Predictions of a model fitted to DFT for known or invented materials (not calculations).

We ran ML-r2SCAN on triclinic Ba8Ga3Ge2N11 (space group P-1) and found that its average electron effective mass is 0.52 m_e.
When trigonal Ac2SnO5 (space group P3m1) is calculated with ML-r2SCAN, the low-frequency dielectric constant is 16.4.
When Co and Si on each other's sites in SiCo (space group Pm-3m) (charge: 0) is calculated with ML-r2SCAN, the antisite pair formation energy (nearby sites) is 2.44 eV.
When the 4H-SiC–amorphous Ca0.7Sm0.3O1.59N0.18 interface is calculated with ML-r2SCAN with hybrid band edges (remark: a learned potential made the glass; this method failed a lab check; 4f levels left out), the electron injection barrier is -0.38 eV.
When amorphous Zn75In17Ge8 oxide is calculated with ML-r2SCAN+rVV10 (remark: a learned potential made the glass), the Young's modulus of elasticity is 93 GPa.
We ran ML-HSE06 + SOC on an InSb0.9375P0.0625/Hg0.4375Cd0.5625S0.375Te0.625 heterostructure, strained to CdTe (001) (remark: this method failed a lab check) and found that its ΔE_v (first layer relative to the second layer) is 0.50 eV.
We ran ML-r2SCAN on the amorphous Al2O3–OsSr interface (remark: a learned potential made the glass) and found that its ideal work of separation with unrelaxed surfaces is 1.96 J/m².
We ran ML-r2SCAN on tetragonal Zn4FePd3 (space group I4/mmm) and found that its ΔH_f is -0.35 eV per atom.
When V(110) on YOF(0001) (rhombohedral oxyfluoride structure) is calculated with ML-r2SCAN+rVV10 with HSE06 band edges, the Schottky barrier height for electrons is 2.23 eV.
When the (001) tetragonal KNa2CrO4 surface (space group I-42m) is calculated with ML-r2SCAN, the ionization energy is 2.18 eV.
When hexagonal CsSiAsTe (space group P63mc) (at 300 K) is calculated with ML-r2SCAN, the κ_lat without phonon-isotope scattering is 0.94 W m-1 K-1.
We ran ML-r2SCAN0 on Ba3Rh4O9 (space group R3) (remark: without LO-TO splitting) and found that its highest phonon wavenumber at q = 0 (without LO–TO splitting) is 661 cm-1.